# Predictions of a model fitted to DFT for materials that may not exist (not calculations)

With ML-r²SCAN, we obtain for SrIn2TiO6 (space group C2/c) a hole effective mass of 3.7 m0.

With ML-r2SCAN+rVV10, we obtain for CdGe2Cl6 (space group C2/m) a hole effective mass of 1.85 m0.

Calculations on RbCa2TaO5 (space group Immm) with ML-r²SCAN yield a hole effective mass of 3.5 m0.

Calculations on KSnClF2 (space group Cm) with ML-r2SCAN+rVV10 yield a hole effective mass of 2.16 m0.

Calculations on CaZn4Se5 (space group I4/mmm) with ML-r2SCAN+rVV10 yield a hole effective mass of 0.74 m0.

Calculations on SrSbVO6 (space group P3) with ML-r²SCAN yield a hole effective mass of 6.9 m0.

With ML-r2SCAN+rVV10, we obtain for In8Ga2Te13 (space group P21/c) a hole effective mass of 1.71 m0.

Calculations on CaMgMo6S8 (space group P-1) with ML-r2SCAN+rVV10 yield a hole effective mass of 2.37 m0.

Calculations on Al2TeS2 (space group I41md) with ML-HSE06 with spin-orbit coupling where it matters, averaged at 300 K, over all directions yield an average hole effective mass (HSE06) of 2.39 m0.

Calculations on BaLaSb2Se6 (space group P21/c) with ML-r2SCAN+rVV10 yield a hole effective mass of 0.75 m0.

With ML-r2SCAN+rVV10, averaged at 300 K, we obtain for ScSi3GePO12 (space group P-31c) a direction-averaged hole mass of 3.7 m0.

Calculations on Fr2RbRuF6 (space group Fm-3m) with ML-r²SCAN yield a hole effective mass of 38 m0.

With ML-r2SCAN+U, we obtain for Ba3Ni6V2O8(AsO4)4 (space group P1) a hole effective mass of 11.4 m0.

Calculations on Sb5H6P2Se2 (space group Cc) with ML-r2SCAN+rVV10 yield a hole effective mass of 0.91 m0.

Calculations on VIrF6 (space group Fm-3m) with ML-r2SCAN+U yield a hole effective mass of 5.1 m0.

Calculations on NaCa2BiO6 (space group I4/m) with ML-r²SCAN yield a hole effective mass of 6.0 m0.

Calculations on Cs3SrCa2Sb3 (space group P21) with ML-r2SCAN+rVV10 yield a hole effective mass of 3.4 m0.

With ML-r2SCAN+rVV10, we obtain for RbK2Na3Br6 (space group P1) a hole effective mass of 4.1 m0.

With ML-r²SCAN, we obtain for Ba2SiS4 (space group I-42d) a hole effective mass of 2.03 m0.

Calculations on K5Na15Ag4S12 (space group C2/c) with ML-r²SCAN yield a hole effective mass of 3.8 m0.

With ML-r2SCAN+U, we obtain for Ba3Fe7CoNiF27 (space group P1) a hole effective mass of 48 m0.

Calculations on Cs3Al2H9 (space group P63/mmc) with ML-r²SCAN yield a hole effective mass of 2.32 m0.

With ML-r2SCAN+rVV10, we obtain for BaGe2Se5 (space group Fd-3m) a hole effective mass of 1.22 m0.

Calculations on HgTlInSe4 (space group I-4) with ML-r2SCAN+rVV10 yield a hole effective mass of 0.64 m0.

Calculations on CoMnO4Br (space group P-1) with ML-r2SCAN+U+rVV10 yield a hole effective mass of 2.14 m0.

Calculations on WTa3(PO4)6 (space group R3) with ML-r2SCAN+U yield a hole effective mass of 21.3 m0.

Calculations on Tl2ZnAu2F10 (space group P-1) with ML-r2SCAN+rVV10 yield a hole effective mass of 4.5 m0.

Calculations on PrLu7O12 (space group I212121) with ML-r²SCAN yield a hole effective mass of 4.5 m0.

With ML-r²SCAN, we obtain for Zn(NH2)F (space group I4mm) a hole effective mass of 1.65 m0.

Calculations on Ba4NaPaCoO8 (space group P21/c) with ML-r²SCAN yield a hole effective mass of 14.2 m0.

Calculations on NaCl·H2O (space group Pmma) with ML-HSE06 with spin-orbit coupling where it matters, averaged at 300 K, over all directions yield an average hole effective mass (HSE06) of 3.20 m0.

Calculations on C12H18GaBrAs3P (space group P-1) with ML-r2SCAN+rVV10 yield a hole effective mass of 7.2 m0.